formula  symmetry  functional  result
Fm-3m TaC(100) on Pm-3m Ti3InN(100)  -  ML-r2SCAN+rVV10  work function difference (TaC minus Ti3InN) -0.04 eV
Bi5Fe2Te2  Cmcm, #63  ML-r2SCAN+rVV10  total DOS at the Fermi energy calculated with SOC 0.416 per eV per atom